These calculated values have been blurred a little, so none is exact.

This section concerns 1L-ZrSeS/1L-PtSeTe (remark: unreliable, as it has next to no gap), whose conduction band offset Ec(top layer) − Ec(bottom layer) in approximate r2SCAN+rVV10 with HSE06 band edges is about -0.80 eV.
For the conduction band offset Ec(top layer) − Ec(bottom layer) of 1L-GeBi2Te4/1L-BiTeI, approximate r2SCAN+rVV10 with HSE06 band edges yields about 0.26 eV.
Within approximate r2SCAN+rVV10 with HSE06 band edges, the conduction band offset Ec(top layer) − Ec(bottom layer) for WSSe on HfS2 comes to 1.3 eV.
We consider 1L-SnS2/1L-HfNBr, for which the approximate r2SCAN+rVV10 with HSE06 band edges conduction band offset Ec(top layer) − Ec(bottom layer) is about -0.7 eV.
For 1L-YOBr/1L-BN, we find the approximate r2SCAN+rVV10 with HSE06 band edges conduction band offset Ec(top layer) − Ec(bottom layer) to be about -0.64 eV.
Approximate r2SCAN+rVV10 with HSE06 band edges predicts the conduction band offset Ec(top layer) − Ec(bottom layer) for BiOCl on HfS2 to be about 0.4 eV.
Entry for 1L-LaOBr/1L-MoSi2N4: approximate r2SCAN+rVV10 with HSE06 band edges conduction band offset Ec(top layer) − Ec(bottom layer) = about 1.06 eV.
Approximate r2SCAN+rVV10 with HSE06 band edges conduction band offset Ec(top layer) − Ec(bottom layer) for 1L-HfS3/1L-MoS2: -0.36 eV.
For 1L-WSeS/1L-MoxW1−xTe2 (x = 0.75), the conduction band offset Ec(top layer) − Ec(bottom layer) at the approximate r2SCAN+rVV10 with HSE06 band edges level of theory is about 0.03 eV.
In the case of GeS on ZrSe3, the conduction band offset Ec(top layer) − Ec(bottom layer) from approximate r2SCAN+rVV10 with HSE06 band edges is about 1.59 eV.
[approximate r2SCAN+rVV10 with HSE06 band edges] The conduction band offset Ec(top layer) − Ec(bottom layer) for 1L-PtSeS/1L-WSeS is -0.3 eV.
The entry for Bi2Se3 on WS2 records the approximate r2SCAN+rVV10 with HSE06 band edges conduction band offset Ec(top layer) − Ec(bottom layer) as -1.96 eV.
